Predictions of a model fitted to DFT for known or invented materials.

ML-r2SCAN run on HfPd5Sn in P4/mmm finished: magnetic moment per atom = 0.00 Bohr magnetons per atom
ML-r2SCAN run on CsKCdF4 in I4mm finished: magnetic moment per atom = 0.00 Bohr magnetons per atom